Estimated by a model fitted to DFT

Q: What does ML-r2SCAN+rVV10 give for the Ce(111)–TiSi2(111) (C49 type) interface (remark: this method has passed no lab check, and failed one on pairs that react)?
A: The work of separation is 2.9 J/m².

Q: What does ML-r2SCAN+rVV10 give for face-centered cubic Al(111)/hexagonal LaCu2(10-10)?
A: The work of separation is 2.58 J/m².

Q: What does ML-r2SCAN+rVV10 give for L12-ordered CuAu3(110)/cubic CdS(100) (remark: this method failed a lab check: work of separation)?
A: The work of separation is 1.36 J/m².

Task: estimate the ML-r2SCAN+rVV10 result for cubic CoGa(110)/hexagonal LaCu2(10-11).
Answer: work of separation 2.64 J/m²

Task: estimate the ML-r2SCAN+rVV10 result for Cmcm CaTi2O4(021) on Im-3m Nb(100).
Answer: work of separation 3.28 J/m²

Q: What does ML-r2SCAN+rVV10 give for C2/m NbTe2(20-1) on P6/mmm YSi2(10-11)?
A: The work of separation is 0.62 J/m².

Q: What does ML-r2SCAN+rVV10 give for the Cd(0001)–C-terminated ζ-Fe2N-structured W2C(110) interface (remark: this method has passed no lab check, and failed one on pairs that react)?
A: The work of separation is 1.69 J/m².

Task: estimate the ML-r2SCAN+rVV10 result for orthorhombic NiGe(001)/TiSi2(021) (Cmcm).
Answer: work of separation 2.7 J/m²

Q: What does ML-r2SCAN+rVV10 give for Fddd TiSi2(010) on R-3 MgPdF6(0001) (remark: this method failed a lab check: work of separation)?
A: The work of separation is 4.07 J/m².

Task: estimate the ML-r2SCAN+rVV10 result for trigonal Zr5Te6(11-20)/cubic Rb2PtCl6(110) (remark: this method failed a lab check: work of separation).
Answer: work of separation 1.1 J/m²

Q: What does ML-r2SCAN+rVV10 give for hexagonal ZrNi3(0001)/trigonal Ti3O(0001)?
A: The work of separation is 4.56 J/m².

Q: What does ML-r2SCAN+rVV10 give for trigonal Cs2PtC2(10-10)/cubic Si(100)?
A: The work of separation is 0.55 J/m².

Task: estimate the ML-r2SCAN+rVV10 result for Pm-3m MgPd(110) on P63/m LaBr3(10-10) (remark: this method failed a lab check: work of separation).
Answer: work of separation 0.41 J/m²

Task: estimate the ML-r2SCAN+rVV10 result for cubic RbBr(100)/matlockite-type BaHCl(001).
Answer: work of separation 0.17 J/m²

Task: estimate the ML-r2SCAN+rVV10 result for γ-Ni(100)/hexagonal HfB2(11-20).
Answer: work of separation 4.34 J/m²

Task: estimate the ML-r2SCAN+rVV10 result for cubic TiW(111) [bcc (111)]/rhombohedral CdCl2(0001) (remark: this method failed a lab check: work of separation).
Answer: work of separation 1 J/m²

Task: estimate the ML-r2SCAN+rVV10 result for the Sb(0001)–rutile-structured OsO2(101) interface (remark: this method has passed no lab check, and failed one on pairs that react).
Answer: work of separation 0.88 J/m²

Task: estimate the ML-r2SCAN+rVV10 result for Cmcm Pd3Te2(010) on Pm-3m LaZn(110).
Answer: work of separation 2.39 J/m²

Q: What does ML-r2SCAN+rVV10 give for face-centered cubic Al(110)/tetragonal ZnSnP2(110) (remark: this method failed a lab check: work of separation)?
A: The work of separation is 1.36 J/m².

Task: estimate the ML-r2SCAN+rVV10 result for cubic CoSi(100)/orthorhombic TiSi(210).
Answer: work of separation 3.08 J/m²

Task: estimate the ML-r2SCAN+rVV10 result for tetragonal ZnGa2S4(100)/scheelite-type CaZnF4(001).
Answer: work of separation 0.38 J/m²

Task: estimate the ML-r2SCAN+rVV10 result for Cmcm NbB(111) on Pnma PbCl2(100) (remark: this method failed a lab check: work of separation).
Answer: work of separation 1.21 J/m²

Task: estimate the ML-r2SCAN+rVV10 result for orthorhombic Mo2C(010)/SnSe(100) (Pnma) (remark: this method failed a lab check: work of separation).
Answer: work of separation 2.03 J/m²

Task: estimate the ML-r2SCAN+rVV10 result for cubic FeNi3(110)/orthorhombic GeAsSe(001) (remark: this method failed a lab check: work of separation).
Answer: work of separation 1.6 J/m²

Q: What does ML-r2SCAN+rVV10 give for rhombohedral As(0001)/rhombohedral Ti2O3(11-20)?
A: The work of separation is 0.51 J/m².

Task: estimate the ML-r2SCAN+rVV10 result for face-centered cubic Rh(111)/cubic Ti2C(111).
Answer: work of separation 6.16 J/m²

Q: What does ML-r2SCAN+rVV10 give for the V(110)–SiC(110) (zinc blende type) interface (remark: this method failed its lab check)?
A: The work of separation is 4.48 J/m².

Task: estimate the ML-r2SCAN+rVV10 result for orthorhombic LiC(101)/cubic AlP(100).
Answer: work of separation 1.1 J/m²

Q: What does ML-r2SCAN+rVV10 give for the Ni(111)–rutile-structured ZnF2(100) interface (remark: this method has passed no lab check, and failed one on pairs that react)?
A: The work of separation is 0.68 J/m².

Q: What does ML-r2SCAN+rVV10 give for cubic LaZn(110)/cubic Y2Ti2O7(110) (remark: this method failed a lab check: work of separation)?
A: The work of separation is 1.67 J/m².

Q: What does ML-r2SCAN+rVV10 give for R-3m AgScO2(11-20) on Cc Ga2S3(010)?
A: The work of separation is 1.03 J/m².

Q: What does ML-r2SCAN+rVV10 give for MgCu2-type YNi2(100)/HfO2(001) (Pbca) (remark: this method failed a lab check: work of separation)?
A: The work of separation is 2.43 J/m².